A fitted model's guesses for possibly hypothetical materials (not simulated directly).

* Be(0001) on YF3(010) (β-YF3 structure): ML-r2SCAN+rVV10 with HSE06 band edges Φ$_{Bn}$ 4.01 eV
* In(101) on SiC(10−10) (4H structure): ML-r2SCAN+rVV10 with HSE06 band edges Φ$_{Bn}$ 1.63 eV
* interface between Pd (111) and K-terminated KMgF$_3$ (001) (cubic perovskite structure): ML-r2SCAN+rVV10 with HSE06 band edges Φ$_{Bn}$ 5.92 eV
* Os(0001) on LaGaO3(120) (orthorhombic perovskite structure): ML-r2SCAN+rVV10 with HSE06 band edges Φ$_{Bn}$ 2.59 eV
* interface between Rh (111) and TiO2-terminated BaTiO$_3$ (001) (cubic perovskite structure): ML-r2SCAN+rVV10 with HSE06 band edges Φ$_{Bn}$ 0.33 eV
* interface between CuPd (110) and BeO (10$\bar{1}$0) (wurtzite structure): ML-r2SCAN+rVV10 with HSE06 band edges Φ$_{Bn}$ 5.64 eV
* Ru(0001) on BiOCl(001) (matlockite structure): ML-r2SCAN+rVV10 with HSE06 band edges Φ$_{Bn}$ -0.06 eV
* interface between Pt$_3$Sn (111) and LaGaO$_3$ (010) (orthorhombic perovskite structure): ML-r2SCAN+rVV10 with HSE06 band edges Φ$_{Bn}$ 3.26 eV
* Sr(111) on ThO2(111) (fluorite structure): ML-r2SCAN+rVV10 with HSE06 band edges Φ$_{Bn}$ 1.10 eV
* interface between Cu (111) and KBr (110) (rock salt structure): ML-r2SCAN+rVV10 with HSE06 band edges Φ$_{Bn}$ 2.30 eV
* interface between K (110) and LaInO$_3$ (010) (orthorhombic perovskite structure): ML-r2SCAN+rVV10 with HSE06 band edges Φ$_{Bn}$ 1.28 eV
* interface between Pb (001) and LaPO$_4$ (001) (monazite structure): ML-r2SCAN+rVV10 with HSE06 band edges Φ$_{Bn}$ 3.02 eV
* interface between Os (0001) and SrHfO$_3$ (001) (orthorhombic perovskite structure): ML-r2SCAN+rVV10 with HSE06 band edges Φ$_{Bn}$ 2.25 eV
* interface between CuPd (110) and BAs (110) (zinc blende structure): ML-r2SCAN+rVV10 with HSE06 band edges Φ$_{Bn}$ 1.52 eV
* interface between Cu (111) and CaSnO$_3$ (001) (orthorhombic perovskite structure): ML-r2SCAN+rVV10 with HSE06 band edges Φ$_{Bn}$ 0.81 eV
* interface between Cu (001) and CaZrO$_3$ (001) (orthorhombic perovskite structure): ML-r2SCAN+rVV10 with HSE06 band edges Φ$_{Bn}$ 1.81 eV
* interface between Cu (111) and HfSiO$_4$ (100) (zircon structure): ML-r2SCAN+rVV10 with HSE06 band edges Φ$_{Bn}$ 2.67 eV
* interface between Hf (0001) and KBr (110) (rock salt structure): ML-r2SCAN+rVV10 with HSE06 band edges Φ$_{Bn}$ 1.23 eV
* interface between Al (111) and TiO2-terminated SrTiO$_3$ (001) (cubic perovskite structure): ML-r2SCAN+rVV10 with HSE06 band edges Φ$_{Bn}$ 0.06 eV
* interface between Ti (0001) and Ti-terminated PbTiO$_3$ (100) (tetragonal perovskite structure): ML-r2SCAN+rVV10 with HSE06 band edges Φ$_{Bn}$ 0.24 eV
* interface between Cu (001) and BaF$_2$ (111) (fluorite structure): ML-r2SCAN+rVV10 with HSE06 band edges Φ$_{Bn}$ 3.29 eV
* interface between Ta (110) and YF$_3$ (111) (β-YF3 structure): ML-r2SCAN+rVV10 with HSE06 band edges Φ$_{Bn}$ 3.50 eV
* Bi(0001) on ZrO2(111) (baddeleyite structure): ML-r2SCAN+rVV10 with HSE06 band edges Φ$_{Bn}$ 1.42 eV
* interface between Ca (111) and LiGaO$_2$ (010) (β-NaFeO2 structure): ML-r2SCAN+rVV10 with HSE06 band edges Φ$_{Bn}$ 0.69 eV
* interface between Pt (001) and Al$_2$SiO$_5$ (101) (andalusite structure): ML-r2SCAN+rVV10 with HSE06 band edges Φ$_{Bn}$ 3.63 eV
* interface between Zn (0001) and Ga$_2$O$_3$ (0001) (corundum structure): ML-r2SCAN+rVV10 with HSE06 band edges Φ$_{Bn}$ 1.34 eV
* interface between CuPd (110) and Hf-terminated SrHfO$_3$ (101) (orthorhombic perovskite structure): ML-r2SCAN+rVV10 with HSE06 band edges Φ$_{Bn}$ 3.05 eV
* interface between Zn (0001) and MgWO$_4$ (010) (wolframite structure): ML-r2SCAN+rVV10 with HSE06 band edges Φ$_{Bn}$ 0.84 eV
* interface between Al (111) and LaAlO$_3$ (10$\bar{1}$0) (rhombohedral perovskite structure): ML-r2SCAN+rVV10 with HSE06 band edges Φ$_{Bn}$ 1.26 eV
* Sb(0001) on K-ended KMgF3(001) (cubic perovskite structure): ML-r2SCAN+rVV10 with HSE06 band edges Φ$_{Bn}$ 5.74 eV
* interface between CoAl (110) and CaZrO$_3$ (001) (orthorhombic perovskite structure): ML-r2SCAN+rVV10 with HSE06 band edges Φ$_{Bn}$ 1.75 eV
* interface between Pb (001) and TiO$_2$ (110) (rutile structure): ML-r2SCAN+rVV10 with HSE06 band edges Φ$_{Bn}$ 0.52 eV